Estimates for ideal, clean interfaces

Pm-3m VIr3(111) on Fm-3m Rh(111) | ML-predicted r²SCAN+rVV10 | work of separation W_sep: 5.75 J/m²
film of tetragonal tantalum dioxide (100) on tetragonal iron platinum (001) | ML-predicted r²SCAN+rVV10 | work of separation W_sep: 2.97 J/m²
P4/mbm V3B2(100) on R-3m CuCrO2(11-20) | ML-predicted r²SCAN+rVV10 (remark: this method failed a lab check: work of separation) | work of separation W_sep: 3.24 J/m²
film of tetragonal copper dialuminide (101) on orthorhombic osmium diphosphide (001) | ML-predicted r²SCAN+rVV10 (remark: this method failed a lab check: work of separation) | work of separation W_sep: 2.66 J/m²